Estimated by a model fitted to DFT

Pm-3m ScAl3(110) on Fm-3m NaF(100); ML-predicted r2SCAN+rVV10 (remark: this method failed a lab check: work of separation); work of separation W$_{sep}$: 0.6 J/m2
orthorhombic FeAl$_{3}$Si$_{2}$(100)/rhombohedral tellurium trioxide (11-20); ML-predicted r2SCAN+rVV10 (remark: this method failed a lab check: work of separation); work of separation W$_{sep}$: 5.3 J/m2
trigonal ditantalum nitride (10-10)/rhombohedral antimony(0001); ML-predicted r2SCAN+rVV10; work of separation W$_{sep}$: 1.8 J/m2
hexagonal InGaO$_{3}$(0001)/tetragonal Ga$_{2}$AsP(001) [zincblende (100)]; ML-predicted r2SCAN+rVV10; work of separation W$_{sep}$: 1.8 J/m2